Formula; Symmetry; System; Method; Ionization potential [eV]
calcium tantalum oxynitride; I4/mcm, no. 140; (102) surface; ML-r2SCAN meta-GGA; 5.09